Surrogate-model predictions

{"compound": "SiGe", "space_group": "F-43m", "system": "Cu_int [-1], ordered zinc-blende", "method": "ML-predicted r2SCAN", "activation energy for migration [eV]": 0.61}
{"compound": "monoclinic ZrO2", "space_group": "P21/c", "system": "N atom at an interstitial site beside Lu substituting for Zr", "method": "surrogate HSE06", "remark": "shallow levels aren't counted", "(-2/-3) level measured from the valence band maximum [eV]": 3.78}
{"compound": "monoclinic HfO2", "space_group": "P21/c", "system": "P_O-Li_i complex", "method": "ML-HSE06", "remark": "shallow levels aren't counted", "ε(0/-2) − E_V [eV]": 5.53}
{"compound": "4H-SiC", "space_group": "P63mc", "system": "Be_Si substitutional defect and a single Mn interstitial side by side", "method": "ML-estimated HSE06", "binding energy (positive if they attract) (Be_Si(-1) + Mn_i(+2) → Be_Si–Mn_i(+1)) [eV]": 3.45}
{"compound": "θ-Al2O3", "system": "Hf substituting for Al in the first coordination shell of Ca on the Al sublattice", "method": "ML-HSE06", "binding energy (positive if they attract) (Ca_Al(0) + Hf_Al(+1) → Ca_Al–Hf_Al(+1)) [eV]": 0.27}
{"compound": "BN", "space_group": "F-43m", "system": "La atom at an interstitial site, q = +3, zinc-blende", "method": "ML-predicted r2SCAN", "migration barrier [eV]": 3.07}
{"compound": "wurtzite GaN", "space_group": "P63mc", "system": "Ge on Ga's site next to interstitial Ga", "method": "ML-predicted HSE06", "association energy for Ge_Ga(+1) + Ga_i(+1) + 2 e⁻ → Ge_Ga–Ga_i(0) [eV]": 0.37}
{"compound": "β-Si3N4", "system": "complex of an antimony atom occupying a silicon site and a hydrogen interstitial", "method": "surrogate HSE06", "complex binding energy with E_F at the valence band's top [eV]": -0.68}
{"compound": "bixbyite In2O3", "system": "Be occupying one In site and one Mg atom in place of a host In atom on neighbouring sites", "method": "ML-estimated HSE06", "energy released by the reaction Be_In(+1) + Mg_In(+1) → Be_In–Mg_In(+2) [eV]": 0.83}
{"compound": "rutile TiO2", "system": "vacant O site with Ni at an interstitial site as its nearest neighbour", "method": "ML-estimated HSE06", "defect-pair binding energy for v_O(+2) + Ni_i(+2) → v_O–Ni_i(+4) [eV]": 0.17}
{"compound": "crystalline InGaZnO4, with Ga and Zn ordered in rows", "system": "Si atom occupying a Ga site paired with an Y_Zn substitution", "method": "ML-predicted HSE06", "binding energy (positive if they attract) (between neutral defects) [eV]": -0.16}
{"compound": "diamond cubic Si", "space_group": "Fd-3m", "system": "interstitial Cu next to interstitial Na", "method": "estimated HSE06", "binding energy (positive if they attract) (between neutral defects) [eV]": 0.37}
{"compound": "C", "space_group": "Fd-3m", "system": "P at a site normally held by C immediately neighbouring Cu at an interstitial site", "method": "ML-predicted HSE06", "neutral-state association energy [eV]": 2.23}